Machine-learning estimates for known or invented materials (not first-principles results):

ML-HSE06 predicts that SnAl4Se7 [Pmn21] has a predicted bandgap of 3.17 eV.
ML-r²SCAN+rVV10 predicts that a single Bi ↔ S site swap in BiSiS3 [#162] (charge: 0) has a formation energy of a pair of neighbouring anti-site defects of 2.75 eV.
ML-r²SCAN+U and PBEsol+U gives Ca6Y2Co4O15 [P2/c] a low-frequency dielectric constant of 22.8.
ML-r²SCAN+rVV10 predicts that the nickel(001)/B-terminated aluminium diboride-structured niobium diboride (0001) interface (remark: this method failed a lab check) has a W_sep of 4.88 J/m2.
ML-r2SCAN predicts that In8Ga2CoCu (101) [#14] has an electron work function of 4.10 eV.
ML-HSE06 gives NaMo6O8(AsO4) [#142] a predicted bandgap of 1.66 eV.
ML-r²SCAN+rVV10 with HSE06 band edges gives BST50(100) [perovskite (110)] contacted by PtCoO2(0001) (remark: this method failed a lab check) a Schottky barrier Φn of 0.59 eV.
ML-r²SCAN+rVV10 predicts that Pnma MoO3(100) on Fm-3m CaS(100) (remark: this method failed a lab check) has a W_sep of 0.42 J/m2.
ML-r²SCAN+U gives the (01-12) surface of Na2BaMnTi2O8 [P-3] a valence band maximum below the vacuum level of 5.79 eV.
ML-HSE06 predicts that CuWNF5 [P21] has a low-frequency dielectric constant of 5.74.
ML-r²SCAN+rVV10 with HSE06 band edges gives the lithium chloride (100)/tetragonal lead titanate (100) heterojunction a barrier height for holes going from LiCl to PbTiO3 of -1.04 eV.
ML-r²SCAN+rVV10 predicts that SrGeTeO6 (10-10) [#149] has a surface formation energy of 1.35 J/m2.
ML-HSE06 gives BaMgGe (210) [#62] (from the bulk band edges) a valence band maximum below the vacuum level of 2.95 eV.
ML-r2SCAN predicts that neutral v(Ni) in SrNi(BO3)2 [#148] (μ_Ni at the Ni-rich limit) has a formation energy of 7.70 eV.
an ML model of the study of adsorption in HSE06 (starting from r²SCAN's structures) predicts that Ta5Sn (100) [#65] has a H adsorption energy (HSE06) of -1.16 eV.
ML-r2SCAN gives Na3Mg(CO3)2Cl [Fd-3] a high-frequency dielectric constant of 2.30.
ML-r2SCAN gives the (111) surface of LiGa6B9 [F-43m] a surface formation energy of 1.16 J/m2.
ML-RPBE predicts that Mg5Pd5Sb (011) [#3] has a DFT (RPBE) adsorption energy for Cl* of -1.66 eV.
ML-r²SCAN+rVV10 with HSE06 band edges predicts that Pnma MoO3(100) on F-43m BP(110) has a barrier height for holes going from MoO3 to BP of -2.15 eV.
ML-r²SCAN and r²SCAN+rVV10 predicts that Ga2TeAs8S12 [#3] has a high-frequency dielectric constant of 6.86.
ML-r²SCAN+rVV10 with HSE06 band edges predicts that the calcium cyanamide (11-20)/red lead (100) heterojunction has a barrier height for holes going from CaCN2 to Pb3O4 of 0.58 eV.
ML-r2SCAN gives the (01-11) surface of TiTa2 [P-3m1] a r²SCAN adsorption energy of H of -1.18 eV.
ML-r²SCAN+rVV10 predicts that lanthanum oxysulfide (01-11) on a platinum disulfide (0001) substrate (remark: this method failed a lab check) has a W_sep of 0.43 J/m2.
ML-r²SCAN+U gives MgNiMnF6 (10-12) [#163] (from the bulk band edges) a valence band maximum below the vacuum level of 7.33 eV.
ML-r²SCAN+rVV10 gives amorphous Pb50Bi31Si19 oxide (remark: a learned potential made the glass) a formation energy per atom (E_form) of -1.70 eV/atom.
ML-HSE06 predicts that W(i) in Sc6WN8 [#225] (remark: further charges may be stable) has a (1+/0) charge transition level above the VBM of 1.31 eV.
ML-r²SCAN+rVV10 predicts that a-Si0.82Ca0.18O0.13N1.13 (remark: a learned potential made the glass) has a formation energy per atom (E_form) of -1.36 eV/atom.
ML-HSE06 gives Ga2Al2SiO8 (20-1) [#12] (from the bulk band edges) a valence band maximum below the vacuum level of 10.00 eV.
an ML model of the study of a defect (r²SCAN, against HSE06's band edges) predicts that Co(Zn) in Zn2Si2SbP3 [#5] (remark: further charges may be stable) has a formation energy of the defect with the Fermi level at mid-gap, under growth conditions that favour it of 1.40 eV.
ML-r2SCAN predicts that AlGa2Fe16Si2W [#71] has a bare plasma frequency ωpl of 3.19 eV.
ML-r²SCAN+rVV10 gives Ba4TiAs4 (100) [#137] (from the bulk band edges) a valence band maximum below the vacuum level of 3.10 eV.
ML-r²SCAN+U and HSE06 gives Sr2FeSi2O7 [P-421m] a low-frequency dielectric constant of 8.7.